Machine-learning estimates, not calculations

Task: estimate the surrogate r2SCAN+rVV10 result for Pt<sub>2</sub>Ge<sub>3</sub>(001) [Pnma] deposited on La<sub>2</sub>O<sub>2</sub>Se(0001) [P-3m1] (remark: this method failed a lab check: work of separation).
Answer: work of separation (WoS) 1.12 J m⁻²

Task: estimate the surrogate r2SCAN+rVV10 result for P63/mmc Tc(10-11) on I41/amd ZrSiO4(110) (remark: this method failed a lab check: work of separation).
Answer: work of separation (WoS) 1.64 J m⁻²

Q: What does surrogate r2SCAN+rVV10 give for Ni<sub>3</sub>Sn<sub>4</sub>(001) [C2/m] deposited on Nb<sub>3</sub>Sn(100) [Pm-3n]?
A: The work of separation (WoS) is 2.93 J m⁻².

Task: estimate the surrogate r2SCAN+rVV10 result for Co(110) [Fm-3m] deposited on PbS(111) [Fm-3m] (remark: this method failed a lab check: work of separation).
Answer: work of separation (WoS) 2.03 J m⁻²